Surrogate-model predictions

* Ce(001)/Nb2O5(100): ML-r2SCAN+rVV10 (remark: this method failed a lab check: a work of adhesion's change between two substrates) work of separation 2.48 J m⁻²
* Pm-3m HfRu(100) on Pm-3m HoMg(110): ML-r2SCAN+rVV10 work of separation 3.95 J m⁻²
* Pd3S(110) deposited on RbLaSe2(10-14): ML-r2SCAN+rVV10 (remark: this method failed a lab check: work of separation) work of separation 1.25 J m⁻²